film of ScCu₂Zn on Ge(110) by ML-r2SCAN with HSE06 band edges (remark: this method failed a lab check) -> n-SBH 0.4 eV
film of Au₂Pb on CdS(0001) by ML-r2SCAN with HSE06 band edges (remark: this method failed a lab check) -> n-SBH 0.3 eV
film of TaPt₂ on N-terminated diamond(001) by ML-r2SCAN with HSE06 band edges (remark: this method failed a lab check) -> n-SBH 3.4 eV
film of Ru₂P on GaN(0001̄) by ML-r2SCAN with HSE06 band edges (remark: this method failed a lab check) -> n-SBH 1.1 eV
OsO2 on AlP(001) by ML-r2SCAN with HSE06 band edges (remark: this method failed a lab check) -> n-SBH 1.1 eV
film of AuSn on InP(001) by ML-r2SCAN with HSE06 band edges (remark: this method failed a lab check) -> n-SBH 0.4 eV
film of Ni₂B on ZnSe(001) by ML-r2SCAN with HSE06 band edges (remark: this method failed a lab check) -> n-SBH 1.3 eV
TaPd3 on SiGe(110) by ML-r2SCAN with HSE06 band edges (remark: this method failed a lab check) -> n-SBH 0.7 eV
film of ZrB₁₂ on 4H-SiC(0001) by ML-r2SCAN with HSE06 band edges (remark: this method failed a lab check) -> n-SBH 0.9 eV
VN on Ge(001) by ML-r2SCAN with HSE06 band edges (remark: this method failed a lab check) -> n-SBH 0.7 eV
film of ZrNi₂Ga on ZnS(001) by ML-r2SCAN with HSE06 band edges (remark: this method failed a lab check) -> n-SBH 1.0 eV
film of MgPd on ZnO(101̄0) by ML-r2SCAN with HSE06 band edges (remark: this method failed a lab check) -> n-SBH -0.1 eV
TiNi2Ga on GaN(000-1) by ML-r2SCAN with HSE06 band edges (remark: this method failed a lab check) -> n-SBH 0.9 eV
film of MgIn on SiGe(001) by ML-r2SCAN with HSE06 band edges (remark: this method failed a lab check) -> n-SBH 0.6 eV
film of Y₅Sn₃ on 6H-SiC(0001̄) by ML-r2SCAN with HSE06 band edges (remark: this method failed a lab check) -> n-SBH 1.4 eV
film of WGe₂ on ZnO(101̄0) by ML-r2SCAN with HSE06 band edges (remark: this method failed a lab check) -> n-SBH 0.0 eV
TiRu on AlP(001) by ML-r2SCAN with HSE06 band edges (remark: this method failed a lab check) -> n-SBH 0.6 eV
film of CoGa₃ on AlGaN₂(0001̄) by ML-r2SCAN with HSE06 band edges (remark: this method failed a lab check) -> n-SBH 1.9 eV
film of Ti₅Ge₃ on InAlP₂(001) by ML-r2SCAN with HSE06 band edges (remark: this method failed a lab check) -> n-SBH 1.1 eV
Ti3AlC2 on H-terminated diamond(110) by ML-r2SCAN with HSE06 band edges (remark: this method failed a lab check) -> n-SBH 4.9 eV
film of Sc₃RuC₄ on N-terminated diamond(001) by ML-r2SCAN with HSE06 band edges (remark: this method failed a lab check) -> n-SBH 3.4 eV
film of Zr₅Si₃ on O-terminated diamond(001) by ML-r2SCAN with HSE06 band edges (remark: this method failed a lab check) -> n-SBH 3.2 eV
film of V₃Ge on Si(111), with W segregation by ML-r2SCAN with HSE06 band edges (remark: this method failed a lab check) -> n-SBH 0.4 eV
film of Rh₂Sb on 4H-SiC(0001) by ML-r2SCAN with HSE06 band edges (remark: this method failed a lab check) -> n-SBH 1.4 eV
YSb on AlN(10-10) by ML-r2SCAN with HSE06 band edges (remark: this method failed a lab check) -> n-SBH 2.5 eV
film of Pt₃Pb on Ge(111) by ML-r2SCAN with HSE06 band edges (remark: this method failed a lab check) -> n-SBH 0.7 eV
film of Cu₂Sb on Ge(001) by ML-r2SCAN with HSE06 band edges (remark: this method failed a lab check) -> n-SBH 0.5 eV
film of ZrRuSi on AlP(110) by ML-r2SCAN with HSE06 band edges (remark: this method failed a lab check) -> n-SBH 0.6 eV
film of Ta₂AlC on F-terminated diamond(001) by ML-r2SCAN with HSE06 band edges (remark: this method failed a lab check) -> n-SBH 1.0 eV
TiB on β-Ga2O3(-201) by ML-r2SCAN with HSE06 band edges (remark: this method failed a lab check) -> n-SBH -0.3 eV
film of ZrIr₃ on AlSb(001) by ML-r2SCAN with HSE06 band edges (remark: this method failed a lab check) -> n-SBH 1.0 eV
film of ScCu₂Ga on 4H-SiC(0001) by ML-r2SCAN with HSE06 band edges (remark: this method failed a lab check) -> n-SBH 1.3 eV